hexagonal zinc metal (Zn) in P63/mmc, Ba at infinite dilution by ML-DFT-r2SCAN -> solution energy relative to the elemental solute 2.41 eV
amorphous Co0.84B0.09Zr0.07 alloy by ML-DFT-r2SCAN (remark: a learned potential made the glass; the modulus is about 15% above a fully relaxed glass's) -> Young's modulus of elasticity 153 GPa
monoclinic CoO8Ta2Ti in C2/m by ML-r2SCAN+U (remark: without LO-TO splitting) -> highest-frequency Γ mode without LO–TO splitting 869 1/cm
monoclinic Al2Cr2Se3Te in C2, temperature: 300 K by ML-DFT-r2SCAN -> isotopically pure lattice thermal conductivity 4.4 W m-1 K-1
monoclinic lithium sulphate (Li2SO4) in P21/c, single Li ↔ S site swap, charge: 0 by ML-DFT-r2SCAN -> ΔE for site exchange of a nearby atom pair 4.79 eV
amorphous silicon aluminum oxynitride (Al/(Si+Al) = 0.4, N/(N+O) = 0.19) by ML-r2SCAN+rVV10 (remark: a learned potential made the glass) -> ΔE_form -2.62 eV/atom
alpha-wolfram, Ag at infinite dilution by ML-DFT-r2SCAN -> solution energy relative to the elemental solute 2.68 eV
Ti2FeGe2 in C2/m, (131) surface by ML-DFT-r2SCAN -> work function 4.44 eV
tetragonal AsBTe2 in I-42d, As diffusing interstitially, path: the easiest by ML-r2SCAN on a learned potential's paths -> migration barrier Em 0.38 eV
cubic NNi3Zn in Pm-3m by ML-DFT-r2SCAN -> enthalpy of formation -0.11 eV/atom
monoclinic Ca2O4Zr in C2/m, (100) facet, from the bulk band edges by ML-DFT-HSE06 -> E_vac − E_VBM 5.48 eV
amorphous Si69B31 oxynitride with 36% N by ML-r2SCAN with HSE06's shift (remark: a learned potential made the glass; this method failed a lab check) -> predicted E_Tauc 5.36 eV